* Ti₂TaZn₂ (space group No. 12): ML-r2SCAN meta-GGA plasma frequency 3.1 eV
* LiPrSi2O6 (space group P-1): ML-r2SCAN meta-GGA shear elastic modulus 48 GPa
* CuZr (space group No. 164): ML-r2SCAN meta-GGA plasma frequency 3.2 eV
* a-Si₀.₆₂Ca₀.₂₆B₀.₁₂O₁.₂₆₄N₀.₂₇₇: ML-r2SCAN+rVV10 (remark: a learned potential made the glass) modulus of elasticity 79 GPa
* La₁₀Tl₆FeCo (space group No. 221): ML-r2SCAN meta-GGA bulk modulus K 46 GPa
* CuSi₄Ge₂H₄Cl₂(201̄) (space group No. 12), from the bulk band edges: ML-HSE06 hybrid DFT ionization potential (IP) 5.9 eV
* Ir₃Sn deposited on SiO₂: ML-r2SCAN meta-GGA (remark: a learned potential made the glass; this method failed a lab check) effective work function of the metal on the dielectric 4.6 eV
* La₃TaO₇(001) [Cmcm] on top of In₂S₃(001) [I4₁/amd]: ML-r2SCAN+rVV10 with HSE06 band edges valence-band edge of La₃TaO₇ above that of In₂S₃ -0.9 eV